Estimated by a model fitted to DFT

compound & theory & remark & work of separation [J/m²] \\
\hline
P6_3/mmc NiSb(0001)/I4/m Ga2Te5(121) & ML-estimated r²SCAN+rVV10 & this method failed a lab check: work of separation & 2.1 \\
P6_3/mmc Mg(0001)/Fm-3m Rb2PbCl6(111) & ML-estimated r²SCAN+rVV10 & this method failed a lab check: work of separation & 1.7 \\